Neural-network predictions for real and hypothetical materials (not simulated directly).

ML-r2SCANh predicts that the lead magnesium manganese oxide PbMg11Mn24O36 [Fmm2] has an estimated band gap of 2.32 eV.
ML-HSE06 hybrid DFT gives an Al monovacancy (V_Al) in silver aluminium telluride (AgAlTe2) [I-42d] (remark: further charges may be stable) a transition level above valence band (0/-1) of 0.47 eV.
ML-r2SCAN meta-GGA predicts that the rubidium yttrium oxide RbYO2 [P6_3/mmc] has an electronic permittivity by r2SCAN of 3.47.
ML-r2SCAN+rVV10 with HSE06 band edges predicts that CuPd(110) on Mg-ended KMgF3(001) (cubic perovskite structure) has an electron barrier of 4.93 eV.
ML-r2SCAN+rVV10 predicts that Si0.83Zn0.17O1.83 glass (remark: a learned potential made the glass) has a formation energy of -2.78 eV/atom.
ML-r2SCAN with HSE06 band edges predicts that P vacancy in ZnGeP2 [I-42d] (remark: further charges may be stable) has a transition level above valence band (0/-1) of 0.84 eV.
ML-r2SCAN+rVV10 gives boron-carbon-nitrogen-hydrogen glass (18 at.% B, 29 at.% C, 11 at.% N and 42 at.% H, mass density 2.307 g cm⁻³) (remark: a learned potential made the glass) a formation energy of 0.01 eV/atom.
ML-r2SCAN meta-GGA predicts that the potassium cesium magnesium telluride KCsMgTe2 [P2/m] has a bulk modulus of 16.0 GPa.